| Formula | Space group | Theory | Volume per atom [Å3/atom] |
|---|---|---|---|
| TiSc7C4Ca2H4 | R-3m | ML-r2SCAN | 15.8 |